Task: estimate the ML-r2SCAN+rVV10 result for monoclinic LaBiSbO6 [C2/c, no. 15].
Answer: electron effective mass 1.38 m_e